Machine-learning estimates, not calculations

1. CaTe(100)/CaAl4O7(100) interface: ML-predicted r2SCAN+rVV10 work per unit area to separate the interface into two free surfaces 0.72 J/m2
2. Ti3AlN(100)/CrB(111) interface: ML-predicted r2SCAN+rVV10 work per unit area to separate the interface into two free surfaces 3.91 J/m2